Estimates from a network trained on simulations for real and hypothetical materials.

At the ML-r²SCAN+rVV10 with HSE06 band edges level, monolayer h-BN on ZrN(100) (remark: this method failed a lab check) shows an electron barrier of 0.72 eV.

At the ML-r²SCAN+rVV10 with HSE06 band edges level, ML PdSe$_{2}$ contacted by Mo(110) (remark: this method failed a lab check) shows an electron barrier of 1.12 eV.

According to ML-r²SCAN+rVV10 with HSE06 band edges, monolayer phosphorene on Os(0001) (remark: this method failed a lab check) has an electron barrier of 0.45 eV.

According to ML-r²SCAN+rVV10 with HSE06 band edges, ML SnSe$_{2}$ contacted by Sn(100) (remark: this method failed a lab check) has an electron barrier of 0.06 eV.

According to ML-r²SCAN+rVV10 with HSE06 band edges, monolayer GaS on Ta(100) (remark: this method failed a lab check) has an electron barrier of 1.75 eV.

According to ML-r²SCAN+rVV10 with HSE06 band edges, ML Bi$_{2}$Se$_{3}$ contacted by graphite (remark: this method failed a lab check) has an electron barrier of -0.61 eV.

At the ML-r²SCAN+rVV10 with HSE06 band edges level, ML Sb$_{2}$Te$_{3}$ contacted by Mg(10$\bar{1}$0) (remark: this method failed a lab check) shows an electron barrier of -0.43 eV.

At the ML-r²SCAN+rVV10 with HSE06 band edges level, ML MoSi$_{2}$N$_{4}$ contacted by Al(100) (remark: this method failed a lab check) shows an electron barrier of 0.65 eV.

At the ML-r²SCAN+rVV10 with HSE06 band edges level, monolayer SnO on graphite (remark: this method failed a lab check) shows an electron barrier of 2.38 eV.

According to ML-r²SCAN+rVV10 with HSE06 band edges, ML ZrSe$_{2}$ contacted by In(001) (remark: this method failed a lab check) has an electron barrier of 0.24 eV.

At the ML-r²SCAN+rVV10 with HSE06 band edges level, ML SnSe contacted by PtTe (remark: this method failed a lab check) shows an electron barrier of 1.23 eV.

According to ML-r²SCAN+rVV10 with HSE06 band edges, monolayer PtTe2 on PdBi2 (remark: this method failed a lab check) has an electron barrier of 0.54 eV.

At the ML-r²SCAN+rVV10 with HSE06 band edges level, ML BiOI contacted by NiSi$_{2}$(110) (remark: this method failed a lab check) shows an electron barrier of -0.22 eV.

At the ML-r²SCAN+rVV10 with HSE06 band edges level, ML MoS$_{2}$ contacted by Ti$_{2}$CCl$_{2}$ (remark: this method failed a lab check) shows an electron barrier of 0.56 eV.

According to ML-r²SCAN+rVV10 with HSE06 band edges, ML ZrSe$_{2}$ contacted by Zr(10$\bar{1}$0) (remark: this method failed a lab check) has an electron barrier of 0.37 eV.

According to ML-r²SCAN+rVV10 with HSE06 band edges, monolayer GaS on Ti(11-20) (remark: this method failed a lab check) has an electron barrier of 1.74 eV.

According to ML-r²SCAN+rVV10 with HSE06 band edges, ML WSSe (Se side down) contacted by Cu$_{3}$Au(111) (remark: this method failed a lab check) has an electron barrier of 0.91 eV.

At the ML-r²SCAN+rVV10 with HSE06 band edges level, ML HfS$_{2}$ contacted by ZrC(100) (remark: this method failed a lab check) shows an electron barrier of 0.22 eV.

At the ML-r²SCAN+rVV10 with HSE06 band edges level, ML HfS$_{2}$ contacted by CoSi$_{2}$(110) (remark: this method failed a lab check) shows an electron barrier of 0.35 eV.

According to ML-r²SCAN+rVV10 with HSE06 band edges, ML phosphorene contacted by Bi(0001) (remark: this method failed a lab check) has an electron barrier of 0.48 eV.

At the ML-r²SCAN+rVV10 with HSE06 band edges level, ML SnS contacted by HfSiS (remark: this method failed a lab check) shows an electron barrier of 1.60 eV.

According to ML-r²SCAN+rVV10 with HSE06 band edges, ML SnSe contacted by graphite (remark: this method failed a lab check) has an electron barrier of 1.34 eV.

According to ML-r²SCAN+rVV10 with HSE06 band edges, ML WSi$_{2}$N$_{4}$ contacted by RuAl(110) (remark: this method failed a lab check) has an electron barrier of 1.25 eV.

At the ML-r²SCAN+rVV10 with HSE06 band edges level, ML ZrS$_{3}$ contacted by Cd(10$\bar{1}$0) (remark: this method failed a lab check) shows an electron barrier of 0.05 eV.